Rough figures, taken from calculations and perturbed at random.

Approximate HSE06 + spin-orbit coupling conduction band step from Zn0.125Mg0.875S0.6875Se0.3125 to ZnS0.6875Se0.0625Te0.25 for Zn0.125Mg0.875S0.6875Se0.3125/ZnS0.6875Se0.0625Te0.25 on ZnSe(001): -0.3 eV.
Q: What is the approximate HSE06 + spin-orbit coupling conduction band step from Hg0.625Zn0.375Se0.0625Te0.9375 to CdS0.375Te0.625 for the Hg0.625Zn0.375Se0.0625Te0.9375/CdS0.375Te0.625 interface on a (110) CdS0.375Te0.625 substrate? A: about 0.4 eV.
For the GaAs0.6875P0.3125/In0.5625Ga0.4375P interface on a (001) GaAs substrate, the conduction band step from GaAs0.6875P0.3125 to In0.5625Ga0.4375P expected from approximate HSE06 + spin-orbit coupling is 0.08 eV.
This section concerns the Zn0.5625Cd0.4375S0.875Te0.125/Hg0.5Zn0.5S0.875Se0.125 interface on a (001) GaAs substrate, whose conduction band step from Zn0.5625Cd0.4375S0.875Te0.125 to Hg0.5Zn0.5S0.875Se0.125 in approximate HSE06 + spin-orbit coupling is -0.90 eV.
This section concerns the CaHf0.25Sn0.75O3/strontium stannate interface on a (001) CaHf0.25Sn0.75O3 substrate (remark: this method failed a lab check: barrier for electrons), whose conduction band step from CaHf0.25Sn0.75O3 to SrSnO3 in approximate dielectric-dependent hybrid + spin-orbit coupling is about -1.27 eV.
Q: What is the approximate HSE06 + spin-orbit coupling conduction band step from CdS0.125Se0.875 to InP0.5625Sb0.4375 for the CdS0.125Se0.875/InP0.5625Sb0.4375 interface on a (110) GaSb substrate (remark: this method failed a lab check: barrier for electrons)? A: 0.51 eV.
